Q: What does ML-r²SCAN give for BaRhAgZn [P4/nmm, tetragonal]?
A: The calculated density is 7.01 g/cc.

Q: What does ML-r²SCAN give for Cu2Cr3TiS8 [R-3m]?
A: The vibrational Helmholtz energy A_vib at 1000 K is -305 meV/atom.

Q: What does ML-r²SCAN give for YCoSn3 [I4mm, tetragonal]?
A: The absorptive part of the interband relative permittivity at 5 eV is 9.0.

Task: estimate the ML-r²SCAN result for Hf3Zr21N16O24 [P-1, triclinic] (at 300 K).
Answer: median phonon mean free path for heat conduction 61 nm